CaScCuTe2Se (Cmcm) | ML-r²SCAN+rVV10 | predicted Eg (with SOC) 0.4 eV